Surrogate-model predictions

ML-r2SCAN+rVV10 run on Ta-ended tungsten carbide-structured TaN (10−12)/RuAl (110) interface (remark: this method failed a lab check) finished: reversible work per unit area to separate the interface into two free surfaces = 4.29 J/m²
ML-r2SCAN+rVV10 run on quartz-structured SiO2 (0001)/Hf (0001) interface (remark: this method failed a lab check) finished: reversible work per unit area to separate the interface into two free surfaces = 0.38 J/m²
ML-r2SCAN+rVV10 run on B-ended ReB2 (0001)/Ag (111) interface (remark: this method failed a lab check) finished: reversible work per unit area to separate the interface into two free surfaces = 1.65 J/m²
ML-r2SCAN+rVV10 run on Au(001) on ZrC(001) (rock salt structure) (remark: this method failed a lab check) finished: reversible work per unit area to separate the interface into two free surfaces = 2.20 J/m²
ML-r2SCAN+rVV10 run on B-ended TaB2 (0001)/Rh (111) interface (remark: this method failed a lab check) finished: reversible work per unit area to separate the interface into two free surfaces = 4.50 J/m²
ML-r2SCAN+rVV10 run on Pd2Si (0001)/Bi (0001) interface (remark: this method failed a lab check) finished: reversible work per unit area to separate the interface into two free surfaces = 1.20 J/m²
ML-r2SCAN+rVV10 run on Ir(111) on VC(001) (rock salt structure) (remark: this method failed a lab check) finished: reversible work per unit area to separate the interface into two free surfaces = 3.33 J/m²
ML-r2SCAN+rVV10 run on ZrSiO4 (101)/Ga (010) interface (remark: this method failed a lab check) finished: reversible work per unit area to separate the interface into two free surfaces = 1.09 J/m²
ML-r2SCAN+rVV10 run on C-ended MoC (0001)/Ir (111) interface (remark: this method failed a lab check) finished: reversible work per unit area to separate the interface into two free surfaces = 5.78 J/m²
ML-r2SCAN+rVV10 run on Al-ended Ti2AlN (0001)/Ir (001) interface (remark: this method failed a lab check) finished: reversible work per unit area to separate the interface into two free surfaces = 5.62 J/m²
ML-r2SCAN+rVV10 run on Pd-ended PdCoO2 (0001)/Al (001) interface (remark: this method failed a lab check) finished: reversible work per unit area to separate the interface into two free surfaces = 5.47 J/m²
ML-r2SCAN+rVV10 run on WO3 (−101)/NiAl (110) interface (remark: this method failed a lab check) finished: reversible work per unit area to separate the interface into two free surfaces = 0.80 J/m²
ML-r2SCAN+rVV10 run on bixbyite-structured In2O3 (110)/W (110) interface (remark: this method failed a lab check) finished: reversible work per unit area to separate the interface into two free surfaces = 2.63 J/m²
ML-r2SCAN+rVV10 run on V-ended VB2 (0001)/RuAl (110) interface (remark: this method failed a lab check) finished: reversible work per unit area to separate the interface into two free surfaces = 5.30 J/m²
ML-r2SCAN+rVV10 run on VN (001)/Ag (111) interface (remark: this method failed a lab check) finished: reversible work per unit area to separate the interface into two free surfaces = 1.34 J/m²
ML-r2SCAN+rVV10 run on MgCO3 (10−14)/Mg (0001) interface (remark: this method failed a lab check) finished: reversible work per unit area to separate the interface into two free surfaces = 0.38 J/m²
ML-r2SCAN+rVV10 run on Ga(010) on CaF2(111) (fluorite structure) (remark: this method failed a lab check) finished: reversible work per unit area to separate the interface into two free surfaces = 0.26 J/m²
ML-r2SCAN+rVV10 run on BaF2 (110)/Cr (110) interface (remark: this method failed a lab check) finished: reversible work per unit area to separate the interface into two free surfaces = 0.60 J/m²
ML-r2SCAN+rVV10 run on LaB6 (111)/AgMg (110) interface (remark: this method failed a lab check) finished: reversible work per unit area to separate the interface into two free surfaces = 1.37 J/m²
ML-r2SCAN+rVV10 run on β-silicon nitride-structured Si3N4 (10−10)/Ce (001) interface (remark: this method failed a lab check) finished: reversible work per unit area to separate the interface into two free surfaces = 3.31 J/m²
ML-r2SCAN+rVV10 run on Rh(001) on MoO2(−101) (tugarinovite structure) (remark: this method failed a lab check) finished: reversible work per unit area to separate the interface into two free surfaces = 2.26 J/m²
ML-r2SCAN+rVV10 run on TaN-ended Ta2N (−12−11)/Ir (001) interface (remark: this method failed a lab check) finished: reversible work per unit area to separate the interface into two free surfaces = 5.68 J/m²
ML-r2SCAN+rVV10 run on YVO4 (100)/Cr (110) interface (remark: this method failed a lab check) finished: reversible work per unit area to separate the interface into two free surfaces = 1.51 J/m²
ML-r2SCAN+rVV10 run on MoN-ended MoN (11−20)/K (110) interface (remark: this method failed a lab check) finished: reversible work per unit area to separate the interface into two free surfaces = 1.08 J/m²